Task: estimate the ML-HSE06 result for SrZn₃S₂O₁₁ [P2₁/m].
Answer: static dielectric constant ε0 8.1

Task: estimate the ML-r2SCAN+U and HSE06 result for CaSnTeO₆ [P3̄1c].
Answer: static dielectric constant ε0 8.9

Q: What does ML-r2SCAN and r2SCAN+rVV10 give for Cd₄S₃Se [Pmm2]?
A: The static dielectric constant ε0 is 9.1.

Q: What does ML-r2SCAN and r2SCAN+rVV10 give for Bi3AsS6 [P21/m]?
A: The static dielectric constant ε0 is 67.

Task: estimate the ML-r2SCAN+U and HSE06 result for Zn₂CoTeO₆ [R3].
Answer: static dielectric constant ε0 13.5

Q: What does ML-r²SCAN give for As₂WO₄(SeO₃) [P2₁]?
A: The static dielectric constant ε0 is 9.3.

Task: estimate the ML-r²SCAN result for NaAlCr₂O₈ [C2/m].
Answer: static dielectric constant ε0 7.4

Task: estimate the ML-r²SCAN result for C₂H₄N₄O₃S [P2₁/c].
Answer: static dielectric constant ε0 4.16

Q: What does ML-r²SCAN give for NaZnAsO4 [P21]?
A: The static dielectric constant ε0 is 6.27.

Task: estimate the ML-r2SCAN and r2SCAN+rVV10 result for NiSO4 [P-1].
Answer: static dielectric constant ε0 6.35

Task: estimate the ML-r²SCAN result for ErSeF [P4/nmm].
Answer: static dielectric constant ε0 17.4

Q: What does ML-r2SCANh give for ScNbO₄ [P2/c]?
A: The static dielectric constant ε0 is 24.1.

Q: What does ML-r2SCAN+rVV10 give for Cs2Y3SbS8 [R3]?
A: The static dielectric constant ε0 is 12.6.

Task: estimate the ML-r2SCAN and r2SCAN+rVV10 result for Mg2CdZn2Te5 [I-4m2].
Answer: static dielectric constant ε0 9.1

Q: What does ML-r2SCAN+U, with HSE06's ε∞ give for Mg₃Zr₁₂Ti₂In₂O₃₆ [P1̄]?
A: The static dielectric constant ε0 is 23.8.

Task: estimate the ML-r2SCAN and HSE06 result for NiNbF₆ [C2/m].
Answer: static dielectric constant ε0 5.80